Rough figures, taken from calculations and perturbed at random.

Approximate r²SCAN work of adhesion Wad for rigid separation for the crystalline HfTaN2–amorphous Al2O3 interface, with 7 interfacial O atoms per nm² (remark: a learned potential made the glass): about 4.32 J m⁻².
For the work of adhesion Wad for rigid separation for crystalline NbTi on amorphous HfO2 with 2 O/nm² between them (remark: a learned potential made the glass), the approximate r²SCAN value is about 3.31 J m⁻².
If you need the work of adhesion W_adh for rigid separation for the monolayer MoSSe (S side down)/Ag(100) interface, approximate r2SCAN+rVV10 gives 1.0 J m⁻².
For the crystalline Ta3WN4–amorphous ZrO2 interface, with 7 interfacial O atoms per nm² (remark: a learned potential made the glass), we find the approximate r²SCAN work of adhesion Wad for rigid separation to be 4.19 J m⁻².
Within approximate r²SCAN, the work of adhesion Wad for rigid separation for the LaPt–amorphous HfO2 interface (remark: a learned potential made the glass) comes to about 3.34 J m⁻².
Checked the approximate r²SCAN work of adhesion Wad for rigid separation for the Au–amorphous Al2O3 interface (remark: a learned potential made the glass) and got 0.48 J m⁻².
In this work, the work of adhesion Wad for rigid separation for Ti3Nb on amorphous ZrO2 (remark: a learned potential made the glass) at the approximate r²SCAN level is about 4.4 J m⁻².
For the work of adhesion Wad for rigid separation for the crystalline V3TiN4–amorphous ZrO2 interface, with 4.5 interfacial O atoms per nm² (remark: a learned potential made the glass), the approximate r²SCAN value is 3.9 J m⁻².
For a system consisting of the monolayer α-In2Se3 (octahedral In down)/PtTe interface, the approximate r2SCAN+rVV10 work of adhesion W_adh for rigid separation is 0.56 J m⁻².
The work of adhesion W_adh for rigid separation obtained with approximate r2SCAN+rVV10 for the monolayer α-In2Se3 (octahedral In down)/VTe2 interface is 0.03 J m⁻².
The work of adhesion Wad for rigid separation obtained with approximate r²SCAN for the crystalline Pd3V–amorphous ZrO2 interface (remark: a learned potential made the glass) is about 2.5 J m⁻².
Approximate r²SCAN | the HfRu–amorphous HfO2 interface (remark: a learned potential made the glass) | work of adhesion Wad for rigid separation | 3.11 J m⁻²
The approximate r2SCAN+rVV10 work of adhesion W_adh for rigid separation for the monolayer WSe2/NiSi2(110) interface is about 0.73 J m⁻².
System: the monolayer WSSe (S side down)/TaS2 interface; functional: approximate r2SCAN+rVV10; work of adhesion W_adh for rigid separation: about 0.1 J m⁻².
Q: What is the approximate r²SCAN work of adhesion Wad for rigid separation for the Al3La–amorphous Al2O3 interface (remark: a learned potential made the glass)? A: 1.5 J m⁻².
For IrRu on amorphous SiO2 (remark: a learned potential made the glass), the approximate r²SCAN work of adhesion Wad for rigid separation is about 1.0 J m⁻².
The table lists the approximate r²SCAN work of adhesion Wad for rigid separation for the largely disordered MgZr–amorphous HfO2 interface, with 4.5 interfacial O atoms per nm² (remark: a learned potential made the glass) as 3.1 J m⁻².
Going by approximate r2SCAN+rVV10, the work of adhesion W_adh for rigid separation for the monolayer ZrS2/Mo(111) interface (remark: the sheet didn't stay whole) should be 2.1 J m⁻².
